Estimates, from a fitted model

# ML-estimated heat of formation [eV/atom]; ML-estimated modulus of elasticity [GPa]; ML-estimated bulk modulus [GPa]
BiSeCl is -0.67 32 30.0
CdAsS is -0.42 55 46.1
Cr4Zn3IrO15 is -1.6 90 84
Fe3Te2 is -0.14 66 46.9
NaVTe3 is -0.53 23 23.7
TeBr4 is -0.39 15 10.4
NaTe2 is -0.51 23 18.7
TiN3 is -0.55 160 101
CeSb3 is -0.75 80 59
HgFe2O4 is -1.3 120 150
CsLiS [#129] is -1.4 35 23.1
Ag2S0.05Te0.95 is -0.11 36 59
MnGeO4 is -1.9 240 149
RuBi is 0.17 130 112
NaErF4 is -4.0 80 76
O7Sc0.5Si2Yb1.5 is -3.5 190 156
PPd is -0.49 130 136
MnFe2 is -0.02 210 135
AlS is -1.2 53 31.9
NaPb2 is -0.19 23 29.4
NiMg(CO3)2 is -1.9 170 122
OSi4 is -0.60 110 71
Si2Te [#70] is -0.09 51 34.3
SbTe is -0.12 48 38.0
Hf5Ga6 is -0.54 190 127
Cs2WO4 is -2.4 23 22.3
Al5AsNClO8 is -2.7 130 95
Al2NiH8 is -0.02 66 34.2
Sb4Br2S5 is -0.40 32 22.8
YPd2 is -0.8 130 127
MgMoO3 is -2.4 220 169
K3Rb(MoO4)2 is -2.2 32 27.7